* BiCsLaO12Sc5 (Ia-3, No. 206), V_O migration, ion charge: -2, path: the easiest: ML-HSE06 on a learned potential's paths diffusion barrier 0.91 eV
* Ag2CaGe (Imma, No. 74), V_Ge migration, path: the easiest: ML-r²SCAN on a learned potential's paths diffusion barrier 1.05 eV
* Mn2Nb2O7 (C2/m), Mn migration by the vacancy mechanism, charge: 2, path: the easiest: ML-HSE06 on a learned potential's paths diffusion barrier 0.96 eV
* Fe4Ga8Ge3O21 (P-3m1, No. 164), migration of the germanium interstitial, ion charge: 2, path: the easiest: ML-HSE06 on a learned potential's paths diffusion barrier 1.25 eV
* FeNi3Pd2 (C2/m), Fe migration by the vacancy mechanism, path: the easiest: ML-r²SCAN on a learned potential's paths diffusion barrier 1.08 eV
* Cu2GeHgTe4 (Pmn2_1, No. 31), migration of the copper interstitial, ion charge: 1, path: the easiest: ML-HSE06 on a learned potential's paths diffusion barrier 0.27 eV
* NTa2Zn (P6_3/mmc, No. 194), V_Zn migration, path: the easiest: ML-r²SCAN on a learned potential's paths diffusion barrier 0.54 eV
* Ba4CaCu6HfO15 (P-4m2, No. 115), V_Ca migration, ion charge: 2, path: the easiest: ML-HSE06 on a learned potential's paths diffusion barrier 2.80 eV
* Ba3CdMg3P6Zn2 (C2/c, No. 15), V_P migration, ion charge: -3, path: the easiest: ML-r²SCAN+rVV10 on a learned potential's paths diffusion barrier 1.26 eV
* Li2AcAlS4 (P3121), Ac migration by the vacancy mechanism, charge: 2, path: the easiest: ML-r²SCAN on a learned potential's paths diffusion barrier 1.90 eV
* Sr2TiO4 (strontium orthotitanate) (I4/mmm, No. 139), V_Sr migration, ion charge: 2, path: the easiest: ML-HSE06 on a learned potential's paths diffusion barrier 1.63 eV
* W2AsC (P63/mmc), As migration by the vacancy mechanism, path: the easiest: ML-r²SCAN on a learned potential's paths diffusion barrier 1.93 eV
* CaO4V2 (Pbcm, No. 57), Vac_Ca migration, ion charge: 2, path: the easiest: ML-r²SCAN on a learned potential's paths diffusion barrier 0.76 eV
* Cu2MgS4Si (Pmn2_1, No. 31), V_Cu migration, ion charge: 1, path: the easiest: ML-HSE06 on a learned potential's paths diffusion barrier 0.84 eV
* Si3VW4 (I4/mcm, No. 140), Vac_Si migration, path: the easiest: ML-r²SCAN on a learned potential's paths diffusion barrier 1.03 eV
* AsFe3Pd (Pm-3m, No. 221), migration of the arsenic interstitial, path: the easiest: ML-r²SCAN on a learned potential's paths diffusion barrier 0.55 eV